Estimates for ideal, clean interfaces

estimated r²SCAN+rVV10 predicts that a hexagonal TaSi<sub>2</sub>(0001)/tetragonal TiH<sub>2</sub>(101) junction has a work of separation W<sub>sep</sub> of 2.8 J/m^2.